Machine-learning estimates, not calculations

Formula  Theory  Remark  Work of separation [J/m2]
Ir(001) on WC-ended W2C(110) (ζ-Fe2N structure)  surrogate r²SCAN+rVV10  this method has passed no lab check, and failed one on pairs that react  5.52
hexagonal molybdenum monocarbide (10-11)/hexagonal palladium monotelluride (0001) interface  surrogate r²SCAN+rVV10  -  2.96
hexagonal niobium disilicide (10-11)/hexagonal palladium monotelluride (10-11) interface  surrogate r²SCAN+rVV10  -  2.27
3C-Ag(110)/rhombohedral lithium cobalt oxide (10-14) interface  surrogate r²SCAN+rVV10  this method failed a lab check: work of separation  1.16